formula	symmetry	method	remark	result
Y3Hf4Ti8In	P-1, triclinic	ML-DFT (r2SCAN)	-	reflectance (550 nm) 55.3 %
Sc2CClF	P3m1, trigonal	ML-r²SCAN+rVV10	-	electron mass (along c) 3.3 m_e
LaIrSb	I41md, tetragonal	ML-r²SCAN+rVV10	-	least unscreened plasma energy over polarisations 2.49 eV
RbSi2O4(OLi)	Pna21, orthorhombic	ML-DFT (r2SCAN)	-	hole density of states mass 14.2 m_e
PtSiS	Pca21, orthorhombic	ML-DFT (r2SCAN)	-	largest harvesting figure 0.67 GPa
Sr4Y2Ge3Rh3	P21/m, monoclinic	ML-DFT (r2SCAN)	-	lowest plasma frequency 0.96 eV
KGa3As6O20	C2221	ML-r²SCAN shifted to the HSE06 gap	-	onset of direct absorption at 10 per μm 6.18 eV
CaLaTc2Si2	P4mm, tetragonal	ML-DFT (r2SCAN)	-	resistivity times mean free path along worst axis 43.9 ×10⁻¹⁶ Ω m²
La8As4Se3Cu	P-42m	ML-r²SCAN+rVV10	-	mean interband ε2 from 800 to 2500 nm 15.0
In0.125Ga0.875As/In0.5Al0.3125Ga0.1875As on InP(001)	-	ML-HSE06 with spin–orbit coupling	-	predicted second layer's gap 1.09 eV
WOs5P4	P4/mmm, tetragonal	ML-DFT (r2SCAN)	-	cohesive energy with spin-orbit coupling 6.05 eV/atom
SnGa2Sb	P4/mmm, tetragonal	ML-r²SCAN+rVV10	-	absorption of a small sphere in water (400 to 700 nm) 4.69 μm²/μm³
Sm4Eu4ZnNi3	R-3m, rhombohedral	ML-DFT (r2SCAN)	probably metallic, and in good metals electrons carry most of the heat	minimum lattice thermal conductivity 0.358 W/(m K)
Sn8H14N6S2Zn	P-1, triclinic	ML-r²SCAN+rVV10 shifted to the HSE06 gap	-	refractive index at 589 nm 2.71
Ca6N3I2H	P21, monoclinic	ML-DFT (r2SCAN)	-	hole mass (along c) 20.1 m_e
La6YIn7Br24	R3m, rhombohedral	ML-r²SCAN+U+rVV10 shifted to the HSE06 gap	-	birefringence at long wavelengths 0.029